Estimated by a model fitted to DFT

Within estimated r2SCAN+rVV10, TiN(001) on a La2O3(0001) substrate (remark: this method failed a lab check: a work of adhesion's change between two substrates) is found to have a work of interfacial separation per unit area of 1.02 J/m^2.
Cmcm SrSn(010) on Fm-3m Co2MnGa(110) was studied in estimated r2SCAN+rVV10, where its interface separation energy equals 1.59 J/m^2.
P63/mmc Mg(10-10) on Pmc21 InGaN2(100) [wurtzite (11-20)] was studied in estimated r2SCAN+rVV10 (remark: this method failed a lab check: work of separation), where its interface separation energy equals 2.08 J/m^2.
Within estimated r2SCAN+rVV10, P21/c Pd7Se2(100) on P4/mmm CoPt(101) is found to have an interface separation energy of 2.67 J/m^2.
Within estimated r2SCAN+rVV10, PtAl(111) on a Re(0001) substrate is found to have an interface separation energy of 3.71 J/m^2.
Within estimated r2SCAN+rVV10, R-3m KHoS2(0001) on F-43m AlP(111)A is found to have an interface separation energy of 0.34 J/m^2.
Within estimated r2SCAN+rVV10, C2/m NbAs2(10-1) on I4/mmm Ba2ZrS4(001) (remark: this method failed a lab check: work of separation) is found to have an interface separation energy of 0.56 J/m^2.
Within estimated r2SCAN+rVV10, Ir(111) on a 4H-structured SiC(10−10) substrate (remark: this method failed its lab check) is found to have a work of interfacial separation per unit area of 3.53 J/m^2.
TiTc(110) on a Be(10-11) substrate was studied in estimated r2SCAN+rVV10, where its interface separation energy equals 4.28 J/m^2.
tetragonal YSi2(101) on a Sm2O2Te(102) substrate was studied in estimated r2SCAN+rVV10 (remark: this method failed a lab check: work of separation), where its interface separation energy equals 1.29 J/m^2.
Within estimated r2SCAN+rVV10, Ta2N(10-10) on a LaCuO3(11-20) substrate is found to have an interface separation energy of 4.98 J/m^2.
LaCu2(10-11) on an AlGaAs2(100) [zincblende (110)] substrate was studied in estimated r2SCAN+rVV10 (remark: this method failed a lab check: work of separation), where its interface separation energy equals 1.55 J/m^2.